Estimates, from a fitted model

For each compound: ML-estimated band gap energy [electron-volts]; ML-estimated formation enthalpy [eV/atom]; ML-estimated fusion temperature [kelvins]; ML-estimated room-temperature thermal conductivity [W/(cm K)]
Cu4Si3Te3O7 is 1.7 -1.5 1100 0.096
Zn0.51Hg0.49Se is 0.8 -0.53 1300 0.0120
WO2.5F0.5 is 3.4 -2.3 1500 0.072
Ag2HgO4Sn is 1.8 -0.8 1100 0.0278
Nb2H10C4F8O3 is 4.3 -1.4 400 0.0149
LiScV2O7 is 2.9 -2.8 1300 0.0290
HfSe0.4S1.6 is 1.7 -1.7 1700 0.057
TeH3CF2.6Cl0.4 is 3.7 -0.9 320 0.0107
NiS5V2 is 0.11 -0.9 1200 0.0278
Mn0.05Ca0.95Ta4Se11 is 0.58 -0.9 1500 0.0126
Zn0.7Mg0.3WO4 is 3.9 -2.3 1400 0.0276
AgGaMg2S4 is 3.2 -1.2 1400 0.0158
Ba4Bi2N4O is 0.9 -0.9 1200 0.0110
CuF6K2Li is 3.1 -2.6 940 0.0218
FeNa4Se8Sn2Tl2 is 1.4 -0.73 850 0.00497
Na0.82Cs0.18I is 5.4 -1.5 870 0.0080
Hg2P3Cu0.25Ag0.75 is 0.9 -0.03 850 0.0131
CsGdCuO3 is 1.8 -2.3 1700 0.0205
Al2O4Se3TiZn2 is 2.0 -2.1 1500 0.0207
Cs3PS4 is 3.7 -1.3 1000 0.0071
Zn2TeMo0.4W0.6O7 is 4.0 -1.7 1100 0.0129
AlBr3H9N3 is 5.3 -0.73 500 0.0146
AuCsO12P4 is 2.8 -2.1 860 0.0236
CdEuS4Si (Ama2, #40) is 2.6 -1.4 1300 0.0136
Bi2Se9Te2 is 0.77 -0.12 750 0.0060
Sr2.7Ba0.3N0.92O0.06Sb is 1.2 -1.1 1600 0.0127
Mg9Mn2Si2N10 is 3.3 -1.1 1900 0.0451
EuCd1.96Zn0.04P2 (P-3m1, #164) is 1.2 -0.76 1400 0.0322
MgSb1.96Er0.04O4 is 3.2 -2.0 1200 0.0282
BGdNb2O8 is 4.5 -3.1 1700 0.0292
CaV6Ni9RuO27 is 1.9 -2.0 1600 0.0360
Mn0.8Zn0.2CrO4 is 1.3 -1.9 1200 0.0378